Values estimated by a neural network for possibly hypothetical materials (not first-principles results):

ML-HSE06 + spin-orbit coupling run on GaAs0.5625P0.4375/In0.5Al0.5P on GaAs(001) (remark: this method failed a lab check) finished: hole barrier from the first layer into the second = 0.6 eV